Estimates, from a fitted model

For each compound: ML-estimated bandgap [eV]; ML-estimated bulk modulus [GPa]; ML-estimated Young's modulus [gigapascals]; ML-estimated thermal conductivity [W/mK]; ML-estimated high-frequency dielectric constant
SrHoFe₂O₅ is 1.19 130 183 3.3 6.3
Mn₀.₀₆Fe₀.₉₄CuO₂ (R3̄m) is 1.29 150 126 6.1 8.1
LuTb(TaO₄)₂ is 4.85 170 189 2.4 4.41
AuC₂H₈IN₄S₂ (C2/c) is 2.78 11 13.9 1.3 3.51
LaNdHfMgO₆ is 5.35 150 205 2.7 4.17
SiWO₄ is 1.65 170 239 9 4.52
Ce0.99Gd0.01O2 is 3.25 210 221 11 5.6
CuGa₀.₅₈Al₀.₄₂O₂ is 2.78 190 186 5.4 4.87